Machine-learning estimates, not calculations

Formula & Method & Remark & Work of separation [J/m²] \\
\hline
P4/mmm CuAu(001) on P42/mnm CoF2(101) & surrogate r²SCAN+rVV10 & this method failed a lab check: work of separation & 1.2 \\
PbCl2(101) covered by β-W(110) & surrogate r²SCAN+rVV10 & this method failed a lab check: work of separation & 1.6 \\
Pd(001) on Li2O(111) (antifluorite structure) & surrogate r²SCAN+rVV10 & this method failed a lab check: a work of adhesion's change between two substrates & 1 \\
B6As(10-11) covered by BaPd(010) & surrogate r²SCAN+rVV10 & this method failed a lab check: work of separation & 1.7 \\
CaPtO3(010) covered by Ta2C(01-11) & surrogate r²SCAN+rVV10 & this method failed a lab check: work of separation & 3 \\
CaPdF6(01-12) covered by CuGaSe2(103) & surrogate r²SCAN+rVV10 & - & 0.8 \\
P63/mcm Hf5Si3(0001) on P63mc ZnS(0001)A [4H polytype] & surrogate r²SCAN+rVV10 & this method failed a lab check: work of separation & 2.6 \\
Ce(001) on a BN(110) (zinc blende structure) substrate & surrogate r²SCAN+rVV10 & this method failed its lab check & 1.9 \\
BiCuS2(001) covered by VP(10-10) & surrogate r²SCAN+rVV10 & this method failed a lab check: work of separation & 1.1 \\
TiW(111) [bcc (111)] covered by LaCu2(0001) & surrogate r²SCAN+rVV10 & - & 3.9 \\
Pnma Ir2Si(001) on P3121 IrGe4(0001) & surrogate r²SCAN+rVV10 & - & 3.3 \\
CsS(010) covered by Si(111) & surrogate r²SCAN+rVV10 & - & 0.8 \\
Sb(0001) covered by Cr3Si(100) & surrogate r²SCAN+rVV10 & - & 2 \\
W5Si3(101) covered by Ta4AlC3(0001) & surrogate r²SCAN+rVV10 & - & 4.8 \\
LaRhO3(100) covered by ScPt(110) & surrogate r²SCAN+rVV10 & this method failed a lab check: work of separation & 3.6 \\
Fd-3m HfW2(111) on R-3m TlBiTe2(0001) & surrogate r²SCAN+rVV10 & this method failed a lab check: work of separation & 2.2 \\